Formula	Theory	Remark	VBO (AlAs₀.₅Sb₀.₅ − In₀.₀₆₂₅Al₀.₂₅Ga₀.₆₈₇₅Sb) [eV]
junction between AlAsSb (50% Sb) and In₀.₀₆₂₅Al₀.₂₅Ga₀.₆₈₇₅Sb, (001) orientation, at the in-plane lattice constant of AlAs₀.₅Sb₀.₅	ML-HSE06 + spin-orbit coupling	this method failed a lab check	-0.9